Estimates from a network trained on simulations for possibly hypothetical materials (not first-principles results):

Q: What does ML-r²SCAN give for Ti3Ir on ZnO(000-1)?
A: The interface energy is -4.34 J/m².